# Output of a DFT surrogate for possibly hypothetical materials (not calculations)

ML-r2SCAN run on monoclinic HfZrP2Sn2 (space group Pm) finished: energy of formation including the spin-orbit interaction = -0.78 eV atom⁻¹
ML-r2SCAN shifted to the HSE06 gap run on rhombohedral barium hafnium iron fluoride (BaHf2FeF12) (space group R-3) finished: ideal solar conversion efficiency of a 0.5 micron thick PV cell without phonon-assisted absorption = 0.0 %
ML-r2SCAN run on cubic magnesium tin antimonide (MgSnSb) (space group F-43m) finished: K/G = 4.08
ML-r2SCAN shifted to the HSE06 gap run on rhombohedral In3P2F9 (space group R-3c) finished: birefringence Δn at long wavelengths = 0.043
ML-r2SCAN+rVV10 run on trigonal Cu3Mg(OH)6Cl2 (space group P-3m1) finished: widest phononic band gap = 2457 cm-1
ML-r2SCAN+SOC run on C12H8ClN3CuS (space group P-1) finished: k-linear spin-splitting coefficient of the valence band = 0.0000 eV Å
ML-r2SCAN+SOC run on CsGeBS4 (space group Pna21) finished: r²SCAN bandgap including SOC = 2.92 eV
ML-r2SCAN shifted to the HSE06 gap run on trigonal K2SeO3 (space group P321) finished: lowest photon energy with direct absorption coefficient α_dir ≥ 1 μm⁻¹ = 5.90 eV